Rough figures, taken from calculations and perturbed at random

{"formula": "MgO", "case": "H(i)–N(O) complex", "xc": "approximate DFT-HSE06", "(+1/0) level's depth below the conduction band minimum [eV]": 5.45}
{"formula": "zinc-blende SiGe", "sg": "No. 216", "case": "O(i)–F(i) complex, ordered alloy structure", "xc": "approximate DFT-HSE06", "(+1/-1) level's depth below the conduction band minimum [eV]": 0.81}
{"formula": "quartz (SiO2)", "sg": "No. 154", "case": "Cu(i)–Mg(Si) complex", "xc": "approximate DFT-HSE06", "remark": "Mg_Si–Cu_i(+1) can rearrange into a lower defect; Mg_Si–Cu_i(0) can rearrange into a lower defect; Mg_Si–Cu_i can rearrange into a lower defect", "(+1/0) level's depth below the conduction band minimum [eV]": 6.94}
{"formula": "ZnTe", "case": "Al(Zn)–Al(Zn) complex", "xc": "approximate DFT-HSE06", "(+2/0) level's depth below the conduction band minimum [eV]": 0.12}